formula, symmetry, functional, predicted VBM–CBM gap [eV]
RhNaRb2Br6, Fm-3m, ML-HSE, 2.5
CuLaTeS, P21/c, ML-GW (G₀W₀@HSE06), 1.2